Estimates from a network trained on simulations for possibly hypothetical materials (not first-principles results)

## cubic Cs2TeBr6 (100) on top of orthorhombic Sr2Sn (001)
ML-r²SCAN+rVV10 results
remark: this method failed a lab check
work of separation: 0.6 J/m2